Machine-learning estimates, not calculations

Pm-3m TiTc(110) with an I4/mmm In(101) overlayer by ML-r2SCAN+rVV10 -> work of separation per unit area 2.86 J/m2
Fm-3m BaO(100) with a Fm-3m Co2MnSn(100) overlayer by ML-r2SCAN+rVV10 (remark: this method failed a lab check: work of separation) -> work of separation per unit area 1.37 J/m2
P4/nmm BiOF(001) with an I4/mmm TiAl3(001) overlayer by ML-r2SCAN+rVV10 (remark: this method failed a lab check: work of separation) -> work of separation per unit area 1.53 J/m2
Cmcm LaRh(111) on Im-3 IrAs3(110) by ML-r2SCAN+rVV10 (remark: this method failed a lab check: work of separation) -> work of separation per unit area 2.5 J/m2
In(101) on LaOCl(001) (matlockite structure) by ML-r2SCAN+rVV10 (remark: this method failed a lab check: a work of adhesion's change between two substrates) -> interface separation energy 0.29 J/m2
P6/mmm NbB2(10-11) with a Fm-3m Cu(111) overlayer by ML-r2SCAN+rVV10 -> work of separation per unit area 3.18 J/m2
Pm-3m VTc(111) with an I4/mcm Mo2B(101) overlayer by ML-r2SCAN+rVV10 -> work of separation per unit area 5.76 J/m2
Fm-3m KI(110) with a Pnma MoGe2(001) overlayer by ML-r2SCAN+rVV10 (remark: this method failed a lab check: work of separation) -> work of separation per unit area 0.45 J/m2